Surrogate-model predictions for known or invented materials

With ML-r2SCAN with HSE06 band edges, we obtain for a N substitutional on O (N_O) in Yb₂O₃ (space group P3̄m1, No. 164) (in the growth that favours it most) (remark: further charges may be stable) a defect formation energy with EF halfway between the VBM and CBM of 1.8 eV. With ML-r2SCAN with HSE06 band edges, we obtain for antisite Gd on the Y sublattice (Gd_Y) in GdYGa₂O₆ (space group Cmc2₁, No. 36) (in the growth that favours it most) (remark: further charges may be stable) a defect formation energy with EF halfway between the VBM and CBM of -0.2 eV. Calculations on interstitial W in AgMg2WO6 (space group P21/c) (in the growth that favours it most) with ML-r2SCAN with HSE06 band edges (remark: further charges may be stable) yield a defect formation energy with EF halfway between the VBM and CBM of 3.7 eV. Calculations on a S substitutional on H (S_H) in Ac(OH)₃ (space group P6₃/m, No. 176) (in the growth that favours it most) with ML-r2SCAN with HSE06 band edges (remark: further charges may be stable) yield a defect formation energy with EF halfway between the VBM and CBM of 1.9 eV. With ML-r2SCAN with HSE06 band edges, we obtain for a Li substitutional on Al (Li_Al) in CaAl₂SnTeO₈ (space group C2/c, No. 15) (in the growth that favours it most) (remark: further charges may be stable) a defect formation energy with EF halfway between the VBM and CBM of 1.0 eV. Calculations on N on Se's site in Cd4TeSe3 (space group R3m) (in the growth that favours it most) with ML-r2SCAN+rVV10 with HSE06 band edges (remark: further charges may be stable) yield a defect formation energy with EF halfway between the VBM and CBM of 2.8 eV. Calculations on a vanadium substitutional on Ge in SnGeO₄ (space group Cmmm, No. 65) with an ML model of the study of a defect (r2SCAN, against HSE06's band edges) (remark: further charges may be stable) yield an E_f(defect) at EF = (EV + EC)/2 for the most favorable chemical potentials of -0.2 eV. With an ML model of the study of a defect (r2SCAN, against HSE06's band edges), we obtain for Te on I's site in Al2PI2Br (space group I-42d) (remark: further charges may be stable) an E_f(defect) at EF = (EV + EC)/2 for the most favorable chemical potentials of 0.7 eV. With ML-r2SCAN with HSE06 band edges, we obtain for a F substitutional on O (F_O) in YP₅O₁₄ (space group C2/c, No. 15) (in the growth that favours it most) (remark: further charges may be stable) a defect formation energy with EF halfway between the VBM and CBM of 0.9 eV. Calculations on a Sn substitutional on As (Sn_As) in IrAs₃ (space group Im3̄, No. 204) (in the growth that favours it most) with ML-r2SCAN with HSE06 band edges (remark: further charges may be stable) yield a defect formation energy with EF halfway between the VBM and CBM of -0.2 eV. With ML-r2SCAN+rVV10 with HSE06 band edges, we obtain for Li on Mg's site in MgCdTe2 (space group Pmc21) (in the growth that favours it most) (remark: further charges may be stable) a defect formation energy with EF halfway between the VBM and CBM of 0.2 eV. With ML-r2SCAN with HSE06 band edges, we obtain for a Sr substitutional on Ag (Sr_Ag) in Ag₄MgSi₂S₇ (space group Cc, No. 9) (in the growth that favours it most) (remark: further charges may be stable) a defect formation energy with EF halfway between the VBM and CBM of 1.4 eV. Calculations on antisite Cs on the Rb sublattice (Cs_Rb) in CsRb₂TeF (space group P4/mmm, No. 123) (in the growth that favours it most) with ML-r2SCAN+rVV10 with HSE06 band edges (remark: further charges may be stable) yield a defect formation energy with EF halfway between the VBM and CBM of 0.1 eV. With an ML model of the study of a defect (r2SCAN, against HSE06's band edges), we obtain for a Bi substitutional on Ge (Bi_Ge) in ZnGeP₂ (space group I4̄2d, No. 122) (remark: further charges may be stable) an E_f(defect) at EF = (EV + EC)/2 for the most favorable chemical potentials of 1.9 eV. Calculations on a vacancy on the O sublattice (V_O) in Ca₂Sc₂O₅ (space group Cmcm, No. 63) (in the growth that favours it most) with ML-r2SCAN with HSE06 band edges (remark: further charges may be stable) yield a defect formation energy with EF halfway between the VBM and CBM of -1.4 eV. Calculations on antisite Te on the Cs sublattice (Te_Cs) in Cs₃SnPTe₂ (space group P2₁/c, No. 14) (in the growth that favours it most) with ML-r2SCAN+rVV10 with HSE06 band edges (remark: further charges may be stable) yield a defect formation energy with EF halfway between the VBM and CBM of 1.4 eV. With ML-r2SCAN with HSE06 band edges, we obtain for Yb vacancy in Yb2Ge2O7 (space group Fd-3m) (in the growth that favours it most) (remark: further charges may be stable) a defect formation energy with EF halfway between the VBM and CBM of 3.1 eV. Calculations on Mn on Ta's site in DyTaO4 (space group P2/c) with an ML model of the study of a defect (r2SCAN, against HSE06's band edges) (remark: further charges may be stable) yield an E_f(defect) at EF = (EV + EC)/2 for the most favorable chemical potentials of 0.5 eV. Calculations on a vacancy on the S sublattice (V_S) in GaNbWS₅ (space group Pm, No. 6) (in the growth that favours it most) with ML-r2SCAN+rVV10 with HSE06 band edges (remark: further charges may be stable) yield a defect formation energy with EF halfway between the VBM and CBM of 1.7 eV. Calculations on the Zn interstitial (Znᵢ) in BeCdSn₂As₄ (space group I4̄, No. 82) with an ML model of the study of a defect (r2SCAN, against HSE06's band edges) (remark: further charges may be stable) yield an E_f(defect) at EF = (EV + EC)/2 for the most favorable chemical potentials of 2.0 eV. With ML-r2SCAN+rVV10 with HSE06 band edges, we obtain for an O substitutional on As (O_As) in Na₈Li₄AlIn₃As₈ (space group P1̄, No. 2) (in the growth that favours it most) (remark: further charges may be stable) a defect formation energy with EF halfway between the VBM and CBM of 1.7 eV. Calculations on Hg vacancy in Hg2CdS3 (space group Cc) (in the growth that favours it most) with ML-r2SCAN+rVV10 with HSE06 band edges (remark: further charges may be stable) yield a defect formation energy with EF halfway between the VBM and CBM of 1.8 eV. With ML-r2SCAN with HSE06 band edges, we obtain for interstitial H in BaSi(PO4)2 (space group C2/m) (in the growth that favours it most) (remark: further charges may be stable) a defect formation energy with EF halfway between the VBM and CBM of 1.9 eV. With an ML model of the study of a defect (r2SCAN, against HSE06's band edges), we obtain for Ag on Ti's site in Ti2ON2 (space group P1) (remark: further charges may be stable) an E_f(defect) at EF = (EV + EC)/2 for the most favorable chemical potentials of 4.6 eV. With ML-r2SCAN+rVV10 with HSE06 band edges, we obtain for S on Ca's site in Ca2NiSn6S9 (space group P42mc) (in the growth that favours it most) (remark: further charges may be stable) a defect formation energy with EF halfway between the VBM and CBM of 1.3 eV. Calculations on interstitial O (Oᵢ) in Y₃AlCO₈ (space group R3̄, No. 148) (in the growth that favours it most) with ML-r2SCAN with HSE06 band edges (remark: further charges may be stable) yield a defect formation energy with EF halfway between the VBM and CBM of 1.4 eV. Calculations on the H interstitial (Hᵢ) in Pr₃ErO₆ (space group Ia3̄, No. 206) with an ML model of the study of a defect (r2SCAN, against HSE06's band edges) (remark: further charges may be stable) yield an E_f(defect) at EF = (EV + EC)/2 for the most favorable chemical potentials of 0.6 eV. With ML-r2SCAN with HSE06 band edges, we obtain for a C substitutional on N (C_N) in Hf₂N₂S (space group Immm, No. 71) (in the growth that favours it most) (remark: further charges may be stable) a defect formation energy with EF halfway between the VBM and CBM of 1.4 eV. Calculations on C on N's site in La2BN3 (space group Cm) with an ML model of the study of a defect (r2SCAN+rVV10, against HSE06's band edges) (remark: further charges may be stable) yield an E_f(defect) at EF = (EV + EC)/2 for the most favorable chemical potentials of 1.3 eV. Calculations on interstitial K in K3GdSc2O6 (space group C2/m) (in the growth that favours it most) with ML-r2SCAN with HSE06 band edges (remark: further charges may be stable) yield a defect formation energy with EF halfway between the VBM and CBM of 3.6 eV. Calculations on the Be interstitial (Beᵢ) in MgGeO₃ (space group Cmcm, No. 63) with an ML model of the study of a defect (r2SCAN, against HSE06's band edges, with one trapped carrier's self-interaction removed) (remark: further charges may be stable) yield an E_f(defect) at EF = (EV + EC)/2 for the most favorable chemical potentials of 1.6 eV. Calculations on a F substitutional on Se (F_Se) in AgGaP₂Se₆ (space group P3̄1c, No. 163) (in the growth that favours it most) with ML-r2SCAN+rVV10 with HSE06 band edges (remark: further charges may be stable) yield a defect formation energy with EF halfway between the VBM and CBM of 1.0 eV.